Estimates, from a fitted model

# ML-estimated volume per atom [Å³]
Ba-Co-Bi compound BaCo4Bi12: 26.0
Rb2Cu3As4O12: 15.30
nickel palladium fluoride NiPdF6: 11.83
HgH9C4PtBr2: 12.88
Mg2CoP2O8: 11.48
CuSb2Pt: 19.90
Ge3H2O10Rb2Ti: 14.00
K0.9Rb0.1BaPS4: 27.4